Predictions of a model fitted to DFT for real and hypothetical materials (not calculations).

- Ge2SnO6 (C2/c), Ge and Sn on each other's sites, charge: 0: ML-r²SCAN antisite pair formation energy (nearby sites) 1.19 eV
- BaZnSi2O6 (No. 15), Ba–Zn antisite pair, charge: 0: ML-r²SCAN antisite pair formation energy (nearby sites) 3.52 eV
- SrMg3In (No. 51), Sr–In antisite pair, charge: 0: ML-r²SCAN antisite pair formation energy (nearby sites) 1.84 eV
- CaPbGe (No. 63), Ge–Pb antisite pair, charge: 0: ML-r²SCAN antisite pair formation energy (nearby sites) 0.32 eV
- NiGa (Pm-3m), Ni and Ga on each other's sites, charge: 0: ML-r²SCAN antisite pair formation energy (nearby sites) 1.56 eV
- PdLaSe (No. 198), Pd–La antisite pair, charge: 0: ML-r²SCAN antisite pair formation energy (nearby sites) 3.65 eV
- Be4Te3S (R3m), S and Te on each other's sites, charge: 0: ML-r²SCAN antisite pair formation energy (nearby sites) -0.30 eV
- Ti8SN7 (No. 225), N–S antisite pair, charge: 0: ML-r²SCAN antisite pair formation energy (nearby sites) 2.28 eV